Rb2HBO3 (Pnma); ML-r2SCAN shifted to the HSE06 gap; direct absorption onset at α = 1 μm⁻¹: 6.29 eV
SrPbAl4O8 (Imm2); ML-r2SCAN shifted to the HSE06 gap; direct absorption onset at α = 1 μm⁻¹: 5.49 eV